Surrogate-model predictions

Formula  Theory  Remark  Interfacial work of separation [J/m2]
cubic barium zirconate (100) on tetragonal cadmium silicon arsenide (101)  estimated r2SCAN+rVV10  -  0.49
P43212 ZnP2(001) on P-3m1 La2O3(0001)  estimated r2SCAN+rVV10  -  0.79
hexagonal cobalt (10-11) on monoclinic Pt3Si (10-1)  estimated r2SCAN+rVV10  -  3.83
gold (001)/beryllium oxide (10−10) stack  estimated r2SCAN+rVV10  this method failed a lab check: a work of adhesion's change between two substrates  0.62
orthorhombic palladium diselenide (001) on antiperovskite K3OI (100)  estimated r2SCAN+rVV10  -  0.73
fcc rhodium (110) on tetragonal niobium phosphide (103)  estimated r2SCAN+rVV10  -  4.24
tetragonal SrGa4 (103) on cubic lanthanum monoselenide (100)  estimated r2SCAN+rVV10  -  1.19
calcium (001)/disilicon dinitride oxide (110) stack  estimated r2SCAN+rVV10  this method failed its lab check  2.36